P4Pt2Sr3 (C2/m), (31-1) facet
functional: ML-r²SCAN
work function Φ: 3.45 eV

Ru (P63/mmc), dilute limit of Fe doping
functional: ML-r²SCAN
solution energy relative to the elemental solute: 0.42 eV

In2N4W (Pnma)
functional: ML-r²SCAN
electron effective mass m*: 0.67 m0

KO4Tc (I41/a), (001) facet, from the bulk band edges
functional: ML-r²SCAN
ionization energy: 8.01 eV

aluminum arsenide/CdxMg1−xS (x = 0.3125) heterojunction, (001) orientation, at the in-plane lattice constant of Al0.5Ga0.5As
functional: ML-HSE06 with spin–orbit coupling
remark: this method failed a lab check
CBO (Cd0.3125Mg0.6875S relative to AlAs): -0.26 eV

TlNaI2 (Ibam)
functional: ML-r²SCAN
r2SCAN high-frequency relative permittivity: 4.28

Ti3RuS6 (R-3)
functional: ML-HSE
estimated band gap: 0.00 eV

CsHP5S3Se3 (P-3m1)
functional: ML-r²SCAN
electronic part of the relative permittivity (εel): 5.08